Rough figures, taken from calculations and perturbed at random

* diamond cubic Si [Fd-3m], Pt on Si's site next to S on Si's site: approximate hybrid DFT (HSE06) E_bind for (Pt_Si–S_Si)²⁺ formed from Pt_Si⁰ + S_Si²⁺ (positive means attraction) 1.05 eV